Ba2CrNbO6 in P63/mmc | ML-r2SCAN+U shifted to the HSE06 gap | index of refraction along c at a wavelength of 589 nm: 2.32
Ga2P2Sr in R-3m | ML-r2SCAN shifted to the HSE06 gap | index of refraction along c at a wavelength of 589 nm: 3.87
AtCd2EuO3 in P-1 | ML-r2SCAN shifted to the HSE06 gap | index of refraction along c at a wavelength of 589 nm: 2.28
PbS2Zn in R3m | ML-r2SCAN shifted to the HSE06 gap | index of refraction along c at a wavelength of 589 nm: 3.05
F5Fr2Ni in P4/mmm | ML-r2SCAN+U shifted to the HSE06 gap | index of refraction along c at a wavelength of 589 nm: 1.60
Ca8Sb5I in I-4 | ML-r2SCAN+rVV10 shifted to the HSE06 gap | index of refraction along c at a wavelength of 589 nm: 3.95
BaBr2F7N3Zn7 in R3c | ML-r2SCAN shifted to the HSE06 gap | index of refraction along c at a wavelength of 589 nm: 1.82
IInPo in Cm | ML-r2SCAN shifted to the HSE06 gap with spin–orbit coupling | index of refraction along c at a wavelength of 589 nm: 3.37
PbClF (lead chlorofluoride) in P4/nmm | ML-r2SCAN+rVV10 shifted to the HSE06 gap | index of refraction along c at a wavelength of 589 nm: 2.08
BiGa3SiSr2Te10 in Cmc2_1 | ML-r2SCAN+rVV10 shifted to the HSE06 gap | index of refraction along c at a wavelength of 589 nm: 4.09
Sr6La3TeI2O9 in P-1 | ML-r2SCAN shifted to the HSE06 gap | index of refraction along c at a wavelength of 589 nm: 2.08
Br10Li2Mn2OTl2 in I4/mmm | ML-r2SCAN+rVV10 shifted to the HSE06 gap | index of refraction along c at a wavelength of 589 nm: 2.29
Ca2PoCl2 in P-3m1 | ML-r2SCAN shifted to the HSE06 gap with spin–orbit coupling | index of refraction along c at a wavelength of 589 nm: 2.25
PS6Sc3 in Cmc2_1 | ML-r2SCAN shifted to the HSE06 gap | index of refraction along c at a wavelength of 589 nm: 3.03
BaCl4Sn in I4_1/amd | ML-r2SCAN+rVV10 shifted to the HSE06 gap | index of refraction along c at a wavelength of 589 nm: 1.98
H2N2O4Si3 in P2_1/c | ML-r2SCAN shifted to the HSE06 gap | index of refraction along c at a wavelength of 589 nm: 1.59